Predictions of a model fitted to DFT (not first-principles results)

We ran ML-r2SCAN on orthorhombic Ba4Zn12Cu3Ni3 in #65 and found that its interband ε2 (1 eV) is 32.0. When trigonal Hf2V3Ga in #164 is calculated with ML-r2SCAN, the interband ε2 (1 eV) is 34.7. We ran ML-r2SCAN on tetragonal Mg3Rh5C2 in #127 and found that its interband ε2 (1 eV) is 28.4. We ran ML-r2SCAN on Ba8Si7Ge4C in R-3m and found that its interband ε2 (1 eV) is 11.2. We ran ML-r2SCAN+rVV10 on tetragonal GeLiSb in #139 and found that its interband ε2 (1 eV) is 37.3. We ran ML-r2SCAN on Nb2AuNi3 in P63/mmc and found that its interband ε2 (1 eV) is 58. We ran ML-r2SCAN+rVV10 on tetragonal Ti2InTe in #123 and found that its interband ε2 (1 eV) is 27.2. We ran ML-r2SCAN on tetragonal Sc4Cu5Pd8Ru5 in #79 and found that its interband ε2 (1 eV) is 49.7.